amorphous Ta62Sr33La5 oxide / ML-r²SCAN+rVV10 (remark: a learned potential made the glass) / mass per unit volume: 6.81 g/cc